Surrogate-model predictions for materials that may not exist (not simulated directly):

ML-HSE run on NiY2BaO5 (space group Immm, No. 71) finished: high-frequency dielectric constant ε_∞ = 4.1
ML-r²SCAN run on ZnMnYP2 (space group P3m1, No. 156) finished: high-frequency dielectric constant ε_∞ = 15
ML-r²SCAN run on MoSmO4Br (space group C2/m, No. 12) finished: high-frequency dielectric constant ε_∞ = 3.6
ML-HSE06, on the structure from r²SCAN run on NiRa4O5 (space group P4/nmm, No. 129) finished: high-frequency dielectric constant ε_∞ = 4.1
ML-r²SCAN and r²SCAN+rVV10 run on CaAs2Se4 (space group Pc) finished: high-frequency dielectric constant ε_∞ = 9
ML-r²SCAN+rVV10 and PBEsol run on CuTm2RbSe4 (space group Cmcm, No. 63) finished: high-frequency dielectric constant ε_∞ = 7.6
ML-HSE run on KRb7Co8Ag16O20 (space group C2) finished: high-frequency dielectric constant ε_∞ = 4.2
ML-r²SCAN run on In4Al2Hf2YN9 (space group P-1, No. 2) finished: high-frequency dielectric constant ε_∞ (r2SCAN) = 7.8
ML-r²SCAN run on Bi3Se4Cl (space group C2/m, No. 12) finished: high-frequency dielectric constant ε_∞ = 11
ML-r²SCAN+U and HSE06 run on NiFe2Cl6 (space group R32) finished: high-frequency dielectric constant ε_∞ = 3.4
ML-HSE run on Zn2HgF6 (space group P-31m, No. 162) finished: high-frequency dielectric constant ε_∞ = 2.5
ML-r²SCAN run on Ti4Pr2Cs2TeO15 (space group P-1, No. 2) finished: high-frequency dielectric constant ε_∞ (r2SCAN) = 3.8
ML-r²SCAN+U and HSE06 run on ludwigite-type Ni2AlO5B finished: high-frequency dielectric constant ε_∞ = 3.6
ML-r²SCAN+U and HSE06 run on SrLa3PuCr2NiO16 (space group R-3) finished: high-frequency dielectric constant ε_∞ = 5.2
ML-HSE run on ordered Cd0.5Mg0.5Se (space group Pmn21, No. 31) finished: high-frequency dielectric constant ε_∞ = 5.0
ML-r²SCAN+U run on SrCa3Ge2O8 (space group Pmc21, No. 26) finished: high-frequency dielectric constant ε_∞ = 3.1
ML-r²SCAN run on Zn5PrK2SbAs2S14 (space group P2/m, No. 10) finished: high-frequency dielectric constant ε_∞ (r2SCAN) = 5.5
ML-HSE run on rubidium niobate (space group C2/m, No. 12) finished: high-frequency dielectric constant ε_∞ = 3.4
ML-r²SCAN run on NaCl (space group P63mc) finished: high-frequency dielectric constant ε_∞ = 2.2
ML-HSE run on In2ZnTe2S2 (space group C2, No. 5) finished: high-frequency dielectric constant ε_∞ = 7.0
ML-r²SCAN and HSE06 run on Co2SnF8 (space group P21/c, No. 14) finished: high-frequency dielectric constant ε_∞ = 2.3
ML-r²SCANh run on MoTiCdO6 (space group P-1, No. 2) finished: high-frequency dielectric constant ε_∞ = 4.9
ML-r²SCAN and r²SCAN+rVV10 run on C4H8Cl2GeO2 (space group C2/c, No. 15) finished: high-frequency dielectric constant ε_∞ = 2.9
ML-HSE run on VAlAsO6 (space group P42nm, No. 102) finished: high-frequency dielectric constant ε_∞ = 4.9